Surrogate-model predictions for possibly hypothetical materials.

According to ML-r²SCAN+U, a terbium orthochromite(121) slab (Pnma) (remark: 4f levels left out) has an ionization potential of 5.37 eV.